Values estimated by a neural network (not simulated directly):

crystal, space group, theory, result
HgGeF6, R-3, ML-DFT-r2SCAN, G-modulus 14.2 GPa
(Sc₂O₃)₀.₈₅₂(SrO)₀.₁₄₈ glass, -, an ML model of a learned potential, density 3.89 g/cc